Estimates for ideal, clean interfaces

surrogate r2SCAN+rVV10 run on hexagonal V₂AlC (10-10) on top of tetragonal CuInSe₂ (101) (remark: this method failed a lab check: work of separation) finished: interface separation energy = 1.27 J/m²
surrogate r2SCAN+rVV10 run on I41/amd Sn(101) on P-3m1 ZrS2(0001) (remark: this method failed a lab check: work of separation) finished: interface separation energy = 0.48 J/m²
surrogate r2SCAN+rVV10 run on cubic CsF (100) on top of orthorhombic BaZnF₄ (010) finished: interface separation energy = 0.46 J/m²
surrogate r2SCAN+rVV10 run on RuAl (110)/ZnF₂ (100) (remark: this method has passed no lab check, and failed one on pairs that react) finished: work of interfacial separation per unit area = 0.94 J/m²